crystal  symmetry  theory  remark  result
AlAs0.8125Sb0.1875/Hg0.5625Zn0.4375S interface, strained to GaAs (110)  -  ML-HSE06 with spin–orbit coupling  this method failed a lab check  band offset VBM(AlAs0.8125Sb0.1875) − VBM(Hg0.5625Zn0.4375S) 0.9 eV
amorphous alumina with a crystalline W3Nb metal gate, interfacial oxygen 7 nm⁻²  -  ML-DFT-r2SCAN  a learned potential made the glass  unrelaxed W_sep 1.9 J/m^2
BaPt  P1  ML-DFT-r2SCAN  -  bulk modulus B_0 46 GPa
melt-quenched amorphous Sb36S64 (at.%)  -  ML-r2SCAN+rVV10  a learned potential made the glass  E 20 GPa
RbBaBiTeO6  F-43m  ML-r2SCAN+U and HSE06  -  ε(0) 29
monolayer GaSe on TiC(100)  -  ML-r2SCAN+rVV10 with HSE06 band edges  this method failed a lab check  n-type Schottky barrier height 1.0 eV
Tc6PtSb  Pm-3  ML-DFT-r2SCAN  -  ΔE_f 0.0 eV atom⁻¹
K2BaBi3CuFe5O15  P-1  ML-DFT-r2SCAN  -  bulk modulus B_0 52 GPa